# Learned estimates of DFT results for real and hypothetical materials (not simulated directly)

Compound & Space group & System & Theory & Remark & Result \\
\hline
AlRu2Ge & No. 123 & - & ML-r2SCAN & - & shear modulus G 110 GPa \\
InLaS3 & No. 11 & - & ML-r2SCAN+rVV10 & - & shear modulus G 25 GPa \\
PbRhMn2 & No. 119 & - & ML-r2SCAN & - & unscreened plasma frequency 2.8 eV \\
Ga2Ag5Ba & No. 71 & - & ML-r2SCAN & - & unscreened plasma frequency 4.9 eV \\
NaSb5O8 & No. 2 & - & ML-HSE06 & - & high-frequency relative permittivity 4.2 \\
Bi7SbTe8O32 & No. 9 & - & ML-r2SCAN & - & static ε_r 36 \\
Al2CaO4 & No. 59 & neutral calcium vacancy, Ca-rich & ML-r2SCAN+U & - & formation energy 9.9 eV \\
Al3Zn4GaP4S4 & R3m & - & ML-r2SCAN & - & ε_∞ (r2SCAN) 6.5 \\
MoNbCl4 & No. 34 & - & ML-r2SCAN+U and HSE06 & - & high-frequency relative permittivity 5.2 \\
Zr2OSe3 & No. 166 & selenium–zirconium anti-site defect pair, charge: 0 & ML-r2SCAN & - & swap energy ΔE_swap for two nearby atoms 7.1 eV \\
In39C41 & Pm & - & ML-HSE06 & - & estimated band-gap energy 0.0 eV \\
RhPd5In2 & Pbam & - & ML-r2SCAN & - & estimated band-gap energy 0.0 eV \\
Ba2Si & No. 62 & silicon self-interstitial & ML-HSE06 & further charges may be stable & E(0/+) - E_VBM 0.3 eV \\
CdS0.625Se0.375–CdSe heterointerface on ZnTe(001) & - & - & ML-HSE06 + spin-orbit coupling & this method failed a lab check & ΔE_c (CdSe relative to CdS0.625Se0.375) -0.1 eV \\
Bi2AuPr & No. 129 & (102) slab & ML-r2SCAN+rVV10 & - & work function Φ 4.0 eV \\
HfSi2 on GaN(000-1) & - & - & ML-r2SCAN with HSE06 band edges & this method failed a lab check & Schottky barrier to the conduction band 0.9 eV \\